| Formula | Symmetry | Theory | Remark | Result |
|---|---|---|---|---|
| lead (100)/single-layer tin selenide junction | - | ML-r2SCAN+rVV10 | - | W<sub>ad</sub> (unrelaxed) 0.48 J/m2 |
| amorphous Sn52In43Ge5 oxide | - | ML-r2SCAN with HSE06's shift | a learned potential made the glass; this method failed a lab check | predicted E<sub>g</sub> (Tauc) 2.16 eV |
| Na<sub>6</sub>WN<sub>4</sub> | #137 | ML-r2SCAN meta-GGA | - | mean linear CTE at 300 K 19.3 ppm/°C |
| CaSe<sub>2</sub>O<sub>5</sub> | #61 | ML-r2SCAN meta-GGA | - | bulk modulus K 35.7 GPa |